These notes report only estimates from a machine-learned model of what the named methods would give, not calculations or measurements. Some random noise has been added.

The ML-DFT (r2SCAN) number for the interfacial segregation energy (energy at the preferred interface site, taking the semiconductor interior as zero) of a substitutional Sn atom at the Si (110) face beneath a layer of EuSi2 (remark: an idealized interface) is -0.67 eV.
We report the ML-r2SCAN+rVV10 interfacial work of separation (both surfaces relaxed, impurity retained by the one that binds it more strongly) for TiSi (210) (FeB type) covered first with Cr impurities at 4.1e14 cm⁻² and then with Sb (0001) (remark: this method has passed no lab check, and failed one on pairs that react) as 1.6 J/m^2.
With the ML-hybrid DFT (HSE06) functional, the binding energy of the complex (neutral defects, positive if bound) for Au on B's site next to interstitial Ru in cubic BAs (F-43m) works out to 2.29 eV.
Based on ML-hybrid DFT (HSE06), the complex binding energy (positive = bound) for neutral pair from neutral constituents for interstitial oxygen next to interstitial ruthenium in corundum (alumina) is estimated at about 4.02 eV.
We report the ML-hybrid DFT (HSE06) capture energy (drop in energy on adding one neutral interstitial to the neutral cluster) for the complex formed when S at an interstitial site joins a complex of one vacancy and four P on adjoining lattice sites in diamond cubic Si (Fd-3m) as 1.10 eV.
For an extra S atom between lattice sites where Ti2Cu3 meets Si (110) (remark: an idealized interface), the ML-DFT (r2SCAN) segregation energy (energy change on moving the dopant from inside the semiconductor to its most stable interface site) is -2.59 eV.
We report the ML-DFT (r2SCAN) relaxed separation energy per unit area for TiAl (101) on Ti2N (101) (anti-rutile type) with a sheet density of 1.1e15 C atoms per cm² between them (remark: not checked against measurements) as 3.17 J/m^2.
System: Br on O's site next to interstitial Sc in hexagonal La2O3 (P-3m1); functional: ML-hybrid DFT (HSE06); binding energy (positive if they attract) (between neutral defects): about -0.12 eV.
If you need the binding energy (neutral defects, > 0 is attractive) for a nearest-neighbor Cr_i–Hf_Si pair in β-Si3N4, ML-hybrid DFT (HSE06) gives about 0.6 eV.
Turning to the Er5Si3/Si (001) interface with a substitutional N atom (remark: an idealized interface), the ML-DFT (r2SCAN) interface segregation energy (referenced to the dopant inside the semiconductor, negative if the best interface site attracts it) amounts to about -2.8 eV.
